Note: every value here is a machine-learned estimate of the named method's result; none was calculated or measured. Some random noise has been added.

The complex binding energy (neutral defects, energy cost of separating the pair) obtained with surrogate HSE for the Pdᵢ–P_Sn pair in cassiterite (stannic oxide) is about 2.0 eV.
Within the surrogate r2SCAN+rVV10 approximation, the relaxed interfacial work of separation for Be(0001) on YB2(10-11) with titanium at an areal density of 12.7 nm^-2 between them (remark: this method has passed no lab check, and failed one on pairs that react) takes the value 3.90 J/m^2.
The surrogate r²SCAN value of the segregation energy (minimum dopant energy over interface sites minus its energy within the semiconductor) for the tungsten interstitial at the interface between MoSi2 (MoSi2 type) and Ge(111) (remark: an idealized interface) is -3.6 eV.
According to surrogate r²SCAN, the relaxed separation work (lower of the values for leaving the impurity on the film or on the substrate) for the interface between TiN(001) and BaO-ended BaTiO3(001) containing 8.8 atoms/nm² of carbon (remark: not checked against measurements) equals 0.4 J/m^2.
According to surrogate HSE, the E$_b$ (positive means attraction) for neutral pair from neutral constituents for the (Br$_{C}$ + Sn$_{Si}$) complex in zinc-blende SiC equals 0.5 eV.
The short answer is that the surrogate r²SCAN segregation energy (minimum dopant energy over interface sites minus its energy within the semiconductor) for an interstitial nickel atom at the interface that Ge(100) forms with a-Lu0.8Nb0.2O1.7 (remark: an idealized interface; a learned potential made the glass) is about -0.5 eV.
Entry for an interstitial zirconium atom bound to a complex of one vacancy and three Mg on adjoining lattice sites in diamond cubic elemental silicon: surrogate HSE attachment energy (one extra neutral interstitial joining a neutral cluster, positive if bound) = 2.24 eV.
Q: What is the surrogate HSE Eb for neutral defects (positive means attraction) for a complex of Bi replacing O and an interstitial Na atom in anatase TiO2? A: 1.48 eV.
For La2O3(0001) covered first with a sheet density of 5.3e14 nitrogen atoms per cm² and then with Pt(111) (remark: this method failed a lab check: a work of adhesion's change between two substrates), the relaxed work of separation expected from surrogate r2SCAN+rVV10 is 1.2 J/m^2.
[surrogate r²SCAN] The segregation energy (best interface site versus semiconductor bulk, negative values favour pile-up) for an extra palladium atom between lattice sites at the interface between BaGe and Si(111) (remark: an idealized interface) is -1.74 eV.
In the case of Ta on Ga's site next to interstitial Pd in CuAu-I ordered InGaAs2 (P-4m2, an ordered alloy), the pairing energy for neutral pair from neutral constituents (positive means attraction) from surrogate HSE is about 1.5 eV.
With surrogate r²SCAN, the relaxed interfacial work of separation for an overlayer of Ru(0001) on B-ended NbB2(0001) with 8.6 atoms of fluorine per square nanometre at the buried interface (remark: not checked against measurements) is 0.45 J/m^2.
Note on the Os(0001)/RuSi(110) stack with 11.9 atoms/nm² of carbon between the layers (remark: this method has passed no lab check, and failed one on pairs that react): film-substrate work of separation (including relaxation, with the impurity remaining on the surface where it is more stable) with surrogate r2SCAN+rVV10 is 3.21 J/m^2.
We consider Fe(110) on Ni2B(101) with 0.14 ML of nitrogen trapped beneath the film (remark: this method has passed no lab check, and failed one on pairs that react), for which the surrogate r2SCAN+rVV10 relaxed separation energy per unit area is 4.07 J/m^2.
This section concerns an overlayer of RuAl(110) on NaCl(110) with 13.7 atoms/nm² of sulfur at the buried interface (remark: this method failed a lab check: a work of adhesion's change between two substrates), whose relaxed work of separation (impurity left on the energetically preferred surface) in surrogate r2SCAN+rVV10 is 0.4 J/m^2.
Checked the surrogate HSE capture energy (drop in energy on adding one neutral interstitial to the neutral cluster) for interstitial copper trapped by a cluster of three Al substituted next to a vacancy in diamond-cubic Ge and got about 2.4 eV.
Applied to a substitutional Sr impurity paired with Ag in an interstitial position in diamond-cubic germanium, surrogate HSE gives the binding energy of the complex (neutral pair from neutral constituents, energy cost of separating the pair) as 2.2 eV.
